Surrogate-model predictions

estimated HSE06 gives interstitial Co next to interstitial Li in monoclinic HfO2 in P21/c (remark: shallow levels aren't counted) a trap depth Ec − Et (1+/0) of 0.98 eV.